Estimates for ideal, clean interfaces

Compound & Method & Remark & Result \\
\hline
α-Ti$_{3}$SiC$_{2}$(0001) grown on cubic CoCr$_{2}$O$_{4}$(111) & surrogate r2SCAN+rVV10 & this method failed a lab check: work of separation & ideal work of separation (W$_{sep}$) 3.37 J/m² \\
orthorhombic Ir$_{3}$Si$_{4}$(100) grown on B1 KF(100) & surrogate r2SCAN+rVV10 & this method failed a lab check: work of separation & ideal work of separation (W$_{sep}$) 0.56 J/m² \\
OsO$_{2}$(110) (rutile structure)/W(110) interface & surrogate r2SCAN+rVV10 & this method has passed no lab check, and failed one on pairs that react & separation work 3.98 J/m² \\
hexagonal close-packed Lu(0001) grown on hexagonal AlB$_{2}$(10-11) & surrogate r2SCAN+rVV10 & - & ideal work of separation (W$_{sep}$) 3.32 J/m² \\
cubic RhSi(110) grown on cubic AuZn(110) & surrogate r2SCAN+rVV10 & - & ideal work of separation (W$_{sep}$) 2.37 J/m² \\
orthorhombic Ca$_{3}$GeO(110) grown on cubic Si(111) & surrogate r2SCAN+rVV10 & - & ideal work of separation (W$_{sep}$) 2.13 J/m² \\
P-Ti$_{3}$AlC(110) grown on cubic CsBr(100) & surrogate r2SCAN+rVV10 & this method failed a lab check: work of separation & ideal work of separation (W$_{sep}$) 0.68 J/m² \\
B2 TlCl(110) grown on monoclinic LaTaO$_{4}$(001) & surrogate r2SCAN+rVV10 & - & ideal work of separation (W$_{sep}$) 0.95 J/m² \\